Estimates, from a fitted model

# ML-estimated band gap energy [electron-volts]; ML-estimated formation enthalpy [eV/atom]
Ag₅RbTe₃ | 0.61, -0.34
Gd₄Te₇ | 0.50, -1.5
ZrEr₂S₅ | 1.53, -2.1
Bi0.1Cd0.9O (Fm-3m) | 2.51, -1.3
PdK₂I₄O₁₂ | 2.00, -0.75
BaO₆ (barium ozonide) (Pm3̄m) | 1.86, -0.79
CaSe0.25S0.75 | 4.21, -2.4
ScLa₃Se₆ | 1.14, -2.2
Bi₀.₅₁Y₀.₄₉VO₄ | 2.60, -2.5
Li2Te3Zn3S | 2.52, -0.8
KGeAs | 0.88, -0.41
CsPbBr₂.₅₉Cl₀.₄₁ | 2.43, -1.5
Cd0.8Zn0.2Ga4As4S | 1.48, -0.48
CsHf₀.₂₇W₁.₇₃O₆ | 3.44, -2.4
BaCu₂Ge₀.₂Se₄Sn₀.₈ | 1.60, -0.8
K₃TiNaSe₄ | 2.28, -1.4